A fitted model's guesses for materials that may not exist (not simulated directly)

Pd6HfMg(212) [P4/mmm, no. 123]
functional: ML-DFT (r2SCAN)
workfunction: 4.44 eV

K2PbSrBr2Cl4 [P21/c], (100) surface
functional: ML-r²SCAN+rVV10
E_vac − E_VBM: 6.91 eV

ZrCa12SiSe16 [P-1, no. 2]
functional: ML-r²SCAN+rVV10
bulk elastic modulus: 47.2 GPa

Ge3As2P [C2/m, no. 12], single Ge ↔ As site swap, charge: 0
functional: ML-DFT (r2SCAN)
formation energy of a close antisite pair: 0.66 eV

Ca4La12Zn9Ga3Sn3Pt [P1]
functional: ML-DFT (r2SCAN)
bulk elastic modulus: 48.8 GPa

Cu2GeTe3 [Pm, no. 6], Te vacancy (V_{Te}) diffusion, path: the easiest
functional: ML-r²SCAN+rVV10 on a learned potential's paths
diffusion barrier: 0.88 eV

film of Al3Ru on SiO2
functional: ML-DFT (r2SCAN)
remark: a learned potential made the glass
unrelaxed Wad: 0.79 J m⁻²

OsTl2Cl2F4 [C2/m, no. 12], antisite F on the Cl sublattice (F_{Cl})
functional: ML-hybrid DFT (HSE06)
remark: further charges may be stable
(+/0) thermodynamic transition level above the valence band edge: 0.39 eV

amorphous Co33B26Fe19Nb22
functional: ML-DFT (r2SCAN)
remark: a learned potential made the glass; the modulus is about 15% above a fully relaxed glass's
elastic modulus: 193 GPa

GaAl3Sb4 [I-42m]
functional: ML-r²SCAN+rVV10
remark: without LO-TO splitting
highest optical phonon frequency at Γ: 335 1/cm

Fe62H20P11Cu7 glass
functional: ML-DFT (r2SCAN)
remark: a learned potential made the glass; the modulus is about 15% above a fully relaxed glass's
elastic modulus: 130 GPa

K0.5Ag0.5NbO3/KNbO3, (001) orientation, at the in-plane lattice constant of BiAl0.25Sc0.75O3
functional: an ML model of a dielectric-dependent hybrid with spin–orbit coupling
remark: this method failed a lab check
CBO (second layer − the first layer): -0.09 eV

hexagonal CaIn2P2(10-12)/hexagonal PbI2(0001) [4H polytype]
functional: ML-r²SCAN+rVV10 with HSE06 band edges
VBO (film − the substrate): 2.53 eV

ZrAsS [P4/nmm, no. 129]
functional: ML-r²SCAN, from the Fermi surface
average Drude plasma frequency: 5.04 eV

Ge20Si21As5Te54 glass
functional: ML-r²SCAN+rVV10
remark: a learned potential made the glass
density: 4.76 g/cm³

Ag23NbBr21F15 [P-1, no. 2]
functional: ML-r²SCAN+rVV10
estimated electronic band gap: 0.00 eV

AgMg(110)/Mo2N(101) interface
functional: ML-r²SCAN+rVV10
remark: this method failed a lab check
work of interfacial separation per unit area: 2.29 J m⁻²

Ge0.97Nb0.03O0.806N0.806 glass
functional: ML-r²SCAN+rVV10
remark: a learned potential made the glass
formation energy: -0.97 eV per atom

monolayer Bi2Te3 on Pd(110)
functional: ML-r²SCAN+rVV10 with HSE06 band edges
remark: this method failed a lab check
barrier height ΦBn: -0.34 eV

GaNb2Y3 [P-3m1, no. 164]
functional: ML-DFT (r2SCAN)
shear modulus: 31.7 GPa

Ca66Zr26Hf4P4 glass
functional: ML-DFT (r2SCAN)
remark: a learned potential made the glass
density: 2.59 g/cm³

SrY6Te5Au3 [Imma, no. 74]
functional: ML-DFT (r2SCAN)
intrinsic resistivity at 300 K: 85 μΩ·cm

CrY6Ge [C2/m, no. 12]
functional: ML-DFT (r2SCAN)
bulk elastic modulus: 47.9 GPa

film of V3Pd on Al2O3
functional: ML-DFT (r2SCAN)
remark: a learned potential made the glass; this method failed a lab check
eWF: 4.14 eV